Na7Be4Mo9Si14N36 [Imm2, No. 44] was studied in ML-r2SCAN+rVV10, where its estimated bandgap energy equals 0.00 eV.
Within ML-r2SCAN+rVV10, Mg10(ZrN2)9Br2 [P-3m1] is found to have an estimated bandgap energy of 0.86 eV.
Within ML-r2SCAN+rVV10, BH32Os14C12N15 [P-1, No. 2] is found to have an estimated bandgap energy of 0.67 eV.
Mg5Ge9 [R-3m, No. 166] was studied in ML-r²SCAN, where its estimated bandgap energy equals 0.00 eV.
Within ML-r²SCAN, Zr6ZnGa [Fm-3m, No. 225] is found to have an estimated bandgap energy of 0.00 eV.
Within ML-r2SCAN+rVV10, PtOsO3 [Pc, No. 7] is found to have an estimated bandgap energy of 0.00 eV.
Within ML-r2SCAN+U+rVV10, Ir2DyI8 [Cm, No. 8] (remark: 4f levels left out) is found to have an estimated bandgap energy of 0.32 eV.
Ca2CoIr3Ga4 [P-4m2] was studied in ML-r²SCAN, where its estimated bandgap energy equals 0.00 eV.